Estimates for ideal, clean interfaces

We ran ML-predicted r²SCAN+rVV10 on P6$_3$/mmc V$_2$GaC (0001) deposited on Fm$\bar{3}$m Co (110) and found that its work of separation (WoS) is 5.39 J m⁻².
When Pm$\bar{3}$m PaIr$_3$ (100) deposited on F$\bar{4}$3m CdS (100) is calculated with ML-predicted r²SCAN+rVV10 (remark: this method failed a lab check: work of separation), the work of separation (WoS) is 2.78 J m⁻².